tetragonal Zr₄PtZn in I422, tetragonal; ML-DFT-r2SCAN; bulk elastic modulus 124 GPa
triclinic ScIn₂Ga₃SiO₁₁ in P-1, triclinic; ML-DFT-r2SCAN; bulk elastic modulus 155 GPa
hexagonal YScH₂Cl₄ in P-6m2, hexagonal; ML-r2SCAN+rVV10; bulk elastic modulus 28.7 GPa
monoclinic La₈CoPd₂ in C2/m, monoclinic; ML-DFT-r2SCAN; bulk elastic modulus 32.1 GPa